Surrogate-model predictions

Calculations on ZrRu(100)/HoTe(100) with estimated r2SCAN+rVV10 yield a W_sep of 2.63 J m⁻².

Calculations on TaIr₃(100)/MoSi₂(001) with estimated r2SCAN+rVV10 yield a W_sep of 5.26 J m⁻².

With estimated r2SCAN+rVV10, we obtain for PbZrO₃(100)/Ca₃BiN(110) a W_sep of 2.12 J m⁻².

With estimated r2SCAN+rVV10, we obtain for Ga(111)/MnO₂(100) (remark: this method failed a lab check: work of separation) a W_sep of 1.8 J m⁻².